Approximate values from a learned model for possibly hypothetical materials (not calculations):

With ML-r2SCAN with HSE06 band edges, we obtain for AuSb2 on SiGe(001) (remark: this method failed a lab check) a barrier height Φ$_{Bn}$ of 0.7 eV.